Approximate values from a learned model for real and hypothetical materials (not calculations)

ML-DFT (r2SCAN) gives the (100) surface of Ca8Y4Sc3Pd15 [P4bm] a work function of 3.26 eV.
ML-r2SCAN+rVV10 predicts that the (110) surface of MgIn4 [I4/mmm] has a work function of 3.96 eV.
ML-DFT (r2SCAN) gives the (111) surface of Tc12Pd3Pt [Pm-3m] a work function of 4.69 eV.
ML-DFT (r2SCAN) gives the (010) surface of Mn2Pd5Pt2 [P-1] a work function of 4.83 eV.